# ML estimates

According to ML-r2SCAN+rVV10, amorphous Zr40Al36Si14Ti10 oxide (remark: a learned potential made the glass) has a formation energy of -3.4 eV/atom. At the ML-r2SCAN+rVV10 level, amorphous In68Ga17Ge8Al7 oxide (remark: a learned potential made the glass) shows a formation energy of -1.9 eV/atom. At the ML-r2SCAN+rVV10 level, amorphous hafnium silicon zirconium oxide (Hf$_{0.38}$Si$_{0.37}$Zr$_{0.25}$O$_{2}$) (remark: a learned potential made the glass) shows a formation energy of -3.4 eV/atom. According to ML-r2SCAN+rVV10, amorphous tin tellurium zinc oxide (Te/(Sn+Te+Zn) = 0.28, Zn/(Sn+Te+Zn) = 0.16) (remark: a learned potential made the glass) has a formation energy of -1.6 eV/atom.